ML estimates for real and hypothetical materials.

lanthanum tin sulfide (La2SnS5) (space group No. 55), interstitial H atom
functional: ML-DD-RSH-CAM
remark: further charges may be stable
trap level Et − Ev (0/+): 0.6 eV